# Learned estimates of DFT results for known or invented materials

ML-GGA-PBEsol gives the (0001) surface of ThAl3 [P63/mmc] a surface energy γ of 1.4 J/m².
ML-r²SCAN gives the (010) O₂₀P₃Ti₃Tl₂V₃ surface [Pna2₁, No. 33] a surface energy γ of 0.7 J/m².
ML-r²SCAN+rVV10 gives the (11-20) surface of BaGeF6 [R-3m] a surface energy γ of 0.4 J/m².
ML-r²SCAN+rVV10 gives the (110) surface of K2AgTbBr6 [Fm-3m] a surface energy γ of 0.2 J/m².
ML-r²SCAN predicts that the (10-11) BCo₄Y surface [P6/mmm, No. 191] has a surface energy γ of 2.2 J/m².
ML-r²SCAN gives the (110) CuOSc₃ surface [Imma, No. 74] a surface energy γ of 1.6 J/m².
ML-r²SCAN predicts that the (001) Hf₂SnW surface [P4/mmm, No. 123] has a surface energy γ of 1.4 J/m².
ML-r²SCAN gives a (001)-oriented surface of lithium gallium disulfide (LiGaS₂) [C2/c, No. 15] a surface energy γ of 0.4 J/m².